Rough figures, taken from calculations and perturbed at random

{"formula": "monoclinic HfO2", "case": "first-neighbour pair formed by a single Si atom replacing Hf and Ta substituting for Hf", "xc": "approximate HSE06", "transition level above valence band (+2/+1) [eV]": 0.34}
{"formula": "θ-Al2O3", "case": "vacancy of O next to a vacancy of O", "xc": "approximate HSE06", "remark": "at or just beyond a band edge in HSE06", "-1/-2 thermodynamic level (from VBM) [eV]": 7.08}